These calculated values have been blurred a little, so none is exact.

Checked the approximate r²SCAN energy of segregation to the interface from within In₀.₅Ga₀.₅As for In₀.₅Ga₀.₅As on InP(001) with Cu incorporated interstitially at the interface (sheet concentration of 1.43×10¹⁴ atoms/cm²) and got 0.05 eV.
If approximate r²SCAN is used for substitutional B on Ge or Si sites at the Si₀.₇₅Ge₀.₂₅/Si(001) interface (sheet concentration of 1.69×10¹⁴ atoms/cm²) (remark: the alloy is an ordered stand-in), the resulting E_seg (from bulk Si) is -0.07 eV.
For interstitial bromine at the interface of silicon grown on (001)-oriented Si₀.₇₅Ge₀.₂₅ (sheet concentration of 0.83×10¹⁴ atoms/cm²) (remark: the alloy is an ordered stand-in), the approximate r²SCAN energy of segregation to the interface from within Si₀.₇₅Ge₀.₂₅ is about -0.01 eV.
Approximate HSE energy of segregation to the interface from within InP for B in place of Al or In at the interface of In0.5Al0.5As on InP(001) (1.43×10¹⁴ per cm²): -0.1 eV.
The entry for Se replacing As at the interface between Al₀.₅Ga₀.₅As and the GaAs(001) substrate (sheet concentration of 0.78×10¹⁴ atoms/cm²) records the approximate r²SCAN energy of segregation to the interface from within GaAs as -0.1 eV.
If approximate HSE is used for substitutional In on Ge or Si sites at the Si₀.₇₅Ge₀.₂₅/Si(001) interface (sheet concentration of 1.69×10¹⁴ atoms/cm²) (remark: the alloy is an ordered stand-in), the resulting energy of segregation to the interface from within Si₀.₇₅Ge₀.₂₅ is 0.05 eV.
For substitutional Sc on the Al, Ga or In site at the In₀.₅Al₀.₅P/In₀.₅Ga₀.₅P(001) heterointerface (sheet concentration of 1.55×10¹⁴ atoms/cm²), the approximate HSE energy of segregation to the interface from within In₀.₅Ga₀.₅P is about -0.04 eV.
Approximate HSE energy of segregation to the interface from within Al₀.₂₅Ga₀.₇₅As for S in place of As at the interface of Al0.25Ga0.75As on GaAs(001) (1.56×10¹⁴ per cm²): 0.0 eV.
The short answer is that the approximate r²SCAN E_seg (from bulk Si) for H as an interstitial at the interface of Si0.5Ge0.5 on Si(001) (1.69×10¹⁴ per cm²) (remark: the alloy is an ordered stand-in) is 0.02 eV.
Applied to substitutional S on Ge or Si sites at the Si₀.₅Ge₀.₅/Si(111) interface (sheet concentration of 1.95×10¹⁴ atoms/cm²) (remark: the alloy is an ordered stand-in), approximate HSE gives the energy of segregation to the interface from within Si₀.₅Ge₀.₅ as about -0.1 eV.
Our approximate r²SCAN estimate of the energy of segregation to the interface from within Al₀.₂₅Ga₀.₇₅N for Bi replacing N at the interface between Al₀.₂₅Ga₀.₇₅N and the GaN(0001) substrate (sheet concentration of 0.95×10¹⁴ atoms/cm²) is -0.36 eV.
If approximate r²SCAN is used for the Si₀.₅Ge₀.₅/Ge(001) interface containing O interstitials (sheet concentration of 0.78×10¹⁴ atoms/cm²) (remark: the alloy is an ordered stand-in), the resulting energy of segregation to the interface from within Si₀.₅Ge₀.₅ is 0.03 eV.
Approximate r²SCAN | interstitial oxygen at the interface of silicon grown on (001)-oriented Si₀.₇₅Ge₀.₂₅ (sheet concentration of 0.83×10¹⁴ atoms/cm²) (remark: the alloy is an ordered stand-in; a nearly equal site gives another shift) | energy of segregation to the interface from within Si₀.₇₅Ge₀.₂₅ | 0.00 eV
The approximate HSE data give the E_seg (from bulk Ge) for Ga substituting for Ge or Si at the interface of Ge grown on Si₀.₂₅Ge₀.₇₅(001) (sheet concentration of 1.59×10¹⁴ atoms/cm²) (remark: the alloy is an ordered stand-in) as about 0.05 eV.
Checked the approximate r²SCAN E_seg (from bulk Si) for substitutional As on Ge or Si sites at the Si₀.₇₅Ge₀.₂₅/Si(001) interface (sheet concentration of 0.84×10¹⁴ atoms/cm²) (remark: the alloy is an ordered stand-in) and got -0.06 eV.
Property: energy of segregation to the interface from within InP; system: Mg in place of Al or In at the interface of In0.5Al0.5As on InP(001) (1.43×10¹⁴ per cm²); approximate r²SCAN value: -0.09 eV.
What does approximate r²SCAN give for the E_seg (from bulk Si) of Al in place of Ge or Si at the interface of Ge on Si(111) (1.95×10¹⁴ per cm²)? about -0.62 eV.
We report the approximate r²SCAN energy of segregation to the interface from within Al₀.₂₅Ga₀.₇₅N for Bi replacing N at the interface between Al₀.₂₅Ga₀.₇₅N and the GaN(0001) substrate (sheet concentration of 2.85×10¹⁴ atoms/cm²) as about -0.4 eV.
